Learned estimates of DFT results for materials that may not exist:

With ML-DFT-r2SCAN, we obtain for L21 ScNi2Al a bulk resistivity at room temperature of 13.1 μΩ·cm.

Calculations on Os2Ti3 [I4/mmm] with ML-DFT-r2SCAN yield a bulk resistivity at room temperature of 13.9 μΩ·cm.

With ML-DFT-r2SCAN, we obtain for MgNi2Si2 [Cmcm] a bulk resistivity at room temperature of 11.1 μΩ·cm.

With ML-DFT-r2SCAN, we obtain for Sr4Ni9Pd6 [P4/mmm] a bulk resistivity at room temperature of 25.6 μΩ·cm.

With ML-PBEsol+SOC, we obtain for ZrTa2 [Fd-3m] a bulk resistivity at room temperature of 98 μΩ·cm.

With ML-DFT-r2SCAN, we obtain for NiSiAsO [P4/nmm] a bulk resistivity at room temperature of 28.8 μΩ·cm.

Calculations on TaRh6In5 [P4/mmm] with ML-DFT-r2SCAN yield a bulk resistivity at room temperature of 23.0 μΩ·cm.

With ML-DFT-r2SCAN, we obtain for Y2HfCo9 [R-3m] a bulk resistivity at room temperature of 67 μΩ·cm.